At the ML-r2SCAN level, DyAl2Ge2 (P-3m1) shows a Debye temperature of 324 K. According to ML-r2SCAN, HoGa6CuNi2 (Pmmm) has a Debye temperature of 347 K. According to ML-r2SCAN, SiIr2C3 (P-3m1) has a Debye temperature of 535 K. At the ML-r2SCAN level, AcSc2Ta9O27 (Pbcm) shows a Debye temperature of 480 K. According to ML-r2SCAN, Mn4Al18CoRh4 (P-3) has a Debye temperature of 513 K. According to ML-r2SCAN+rVV10, Ge8H12FeRh2O4S (Pmc21) has a Debye temperature of 293 K. At the ML-r2SCAN level, ScFe2O2 (I4/mmm) shows a Debye temperature of 445 K. According to ML-r2SCAN, Ba8PtAgLa2 (P2/m) has a Debye temperature of 109 K. At the ML-r2SCAN+rVV10 level, Th5Bi4 (I4/m) shows a Debye temperature of 163 K. At the ML-r2SCAN+rVV10 level, ZnIn2Te2Se2 (P1) shows a Debye temperature of 195 K. At the ML-r2SCAN level, CaMg10Ga2Co (P-3m1) shows a Debye temperature of 354 K. According to ML-r2SCAN, LaTa2O6 (C2/m) has a Debye temperature of 381 K. At the ML-r2SCAN level, Fe3Ni2In2 (Immm) shows a Debye temperature of 319 K. At the ML-r2SCAN level, Au3BeBi2 (Pm) shows a Debye temperature of 148 K. According to ML-r2SCAN, Rh5Zn4Sc (P4/mmm) has a Debye temperature of 391 K. According to ML-r2SCAN+rVV10, CaSrAgBi (F-43m) has a Debye temperature of 209 K. At the ML-r2SCAN level, ZrAuSr (P-6m2) shows a Debye temperature of 196 K. According to ML-r2SCAN, dirhodium phosphide (Rh2P) (Pnma) has a Debye temperature of 334 K. At the ML-r2SCAN level, SrS2Ga4 (Immm) shows a Debye temperature of 293 K. At the ML-r2SCAN level, Ta2VTi3 (R-3m) shows a Debye temperature of 330 K. According to ML-r2SCAN, YNb5Sc6 (Cmmm) has a Debye temperature of 268 K. According to ML-r2SCAN, Hf5MnGaGe8 (P4/m) has a Debye temperature of 336 K. At the ML-r2SCAN+rVV10 level, La4Ga7SbTe3Se2 (P-4m2) shows a Debye temperature of 262 K. According to ML-r2SCAN+rVV10, C15H10SrN5O4 (P21) has a Debye temperature of 322 K.